Ga4GeMg2O14Sn2 in P31 by ML-HSE => predicted band gap 4.01 eV
AgNa3O2 in Ibam by ML-HSE => predicted band gap 2.33 eV
BiF3Lu2O3 in P21/m by ML-GW (G0W0@r2SCAN) => predicted band gap 5.44 eV
CuH4O4Th3 in P4/mmm by ML-HSE => predicted band gap 0.00 eV